Estimates, from a fitted model

For each compound: ML-estimated Debye temperature [K]; ML-estimated enthalpy of formation [eV/atom]; ML-estimated thermal conductivity [W m⁻¹ K⁻¹]
AlBi0.1V0.9Co2 = 474 -0.35 15
Sc0.15Mg0.85 = 400 -0.05 44
Fe2Hf0.43Ti0.57 = 422 -0.29 14
Er1 Ge9 Mg2 = 314 -0.21 14
LaPdSi = 243 -0.96 5.9
O7 Os2 Pb2 = 325 -1.22 3.5
Pd0.46Ga0.54Te2 = 180 -0.32 1.9
In1 Ni2 Sb1 Ti2 = 381 -0.57 6.1
Ca1 Ge2 O8 Rh2 = 433 -1.81 3.3
Lu0.9Dy0.1Ga3 = 246 -0.53 36
SiRuCrPt = 327 -0.46 6.9
Cd2CuSb2 = 185 -0.05 16
N1 O3 Tl3 = 122 -0.48 0.75
Ba1 Cu2 P2 = 307 -0.66 15
Be12 Ta1 = 853 -0.15 55
PtBr2 (platinous bromide) = 123 -0.32 3.8